Estimates for ideal, clean interfaces

1. cubic CoSi2(111) on a Td-TaIrTe4(001) substrate: ML-predicted r2SCAN+rVV10 work of interfacial separation 0.58 J/m^2
2. fcc Au(111) on a cubic MgRh2O4(111) substrate: ML-predicted r2SCAN+rVV10 (remark: this method failed a lab check: work of separation) work of interfacial separation 1.83 J/m^2
3. P63/mcm Ti5Si3(0001) on Cmce Ga(001): ML-predicted r2SCAN+rVV10 work of interfacial separation 3.18 J/m^2
4. cubic SnF3(111) on a cubic Ge(111) substrate: ML-predicted r2SCAN+rVV10 work of interfacial separation 0.58 J/m^2